Approximate values from a learned model for materials that may not exist (not simulated directly).

Q: What does ML-r²SCAN+rVV10 with HSE06 band edges give for P_Cl in cubic Ca3PCl3 in No. 221 (growth conditions giving the lowest defect formation energy) (remark: further charges may be stable)?
A: The formation energy with the Fermi level at midgap is 1.72 eV.

Q: What does an ML model of the study of a defect (r²SCAN+rVV10, against HSE06's band edges) give for Li_i in monoclinic ordered CaSe0.2S0.8 in No. 12 (remark: further charges may be stable)?
A: The mid-gap defect formation energy in the most favourable chemical-potential limit is -0.27 eV.

Q: What does ML-r²SCAN with HSE06 band edges give for Ge_In in rhombohedral In6WO12 in No. 148 (growth conditions giving the lowest defect formation energy) (remark: further charges may be stable)?
A: The formation energy with the Fermi level at midgap is -0.58 eV.

Task: estimate the ML model of the study of a defect (r²SCAN+rVV10, against HSE06's band edges) result for Al on Si's site in Ag2CdSiSe3S in Cm (remark: further charges may be stable).
Answer: mid-gap defect formation energy in the most favourable chemical-potential limit 0.17 eV

Q: What does ML-r²SCAN with HSE06 band edges give for Nb_Ti in orthorhombic SrTiO3 in No. 62 (growth conditions giving the lowest defect formation energy) (remark: further charges may be stable)?
A: The formation energy with the Fermi level at midgap is -1.02 eV.

Task: estimate the ML-r²SCAN with HSE06 band edges result for Ge vacancy in PbGe3O8 in Immm (in the growth that favours it most) (remark: further charges may be stable).
Answer: formation energy with the Fermi level at midgap 7.52 eV

Task: estimate the ML-r²SCAN with HSE06 band edges result for Co on Al's site in CoAl3C3 in P63/mmc (in the growth that favours it most) (remark: further charges may be stable).
Answer: formation energy with the Fermi level at midgap 2.53 eV

Q: What does an ML model of the study of a defect (r²SCAN, against HSE06's band edges, with one trapped carrier's self-interaction removed) give for interstitial H in Ca4BiAsO in I4mm (remark: further charges may be stable)?
A: The mid-gap defect formation energy in the most favourable chemical-potential limit is 1.38 eV.